ML estimates for known or invented materials (not first-principles results):

amorphous Y₀.₇Ta₀.₁₁Zr₀.₁Sc₀.₀₉O₁.₆₆ by ML-r²SCAN+rVV10 (remark: a learned potential made the glass) → formation energy -3.7 eV/atom
Cu₃Pa (No. 59) by ML-DFT (r2SCAN) → plasma frequency 3.2 eV
film of Al(111) (Fm3̄m) on Ba₂ZrO₄(001) (I4/mmm) by ML-r²SCAN+rVV10 with HSE06 band edges (remark: this method failed a lab check) → electron barrier 0.5 eV
Al₃InLu₂Mg₂O₁₁ (No. 2), fluorine substituting for oxygen (F_O) by ML-hybrid DFT (HSE06) (remark: further charges may be stable) → transition level above valence band (+1/0) 5.1 eV
Ni₀.₅₅W₀.₄₅ glass by ML-DFT (r2SCAN) (remark: a learned potential made the glass; the modulus is about 15% above a fully relaxed glass's) → Young's modulus 183 GPa
Fe7As4Se3S9 (Pmm2) by ML-vdW-DF-cx → formation energy -0.5 eV/atom
Ba₂Nb₅O₉(001) (P4/mmm)/KHoS₂(0001) (R3̄m) interface by ML-r²SCAN+rVV10 (remark: this method failed a lab check) → work of separation 0.5 J/m²
LaSc₁₁Si₁₁Ti₇ (No. 63) by ML-DFT (r2SCAN) → shear modulus 69 GPa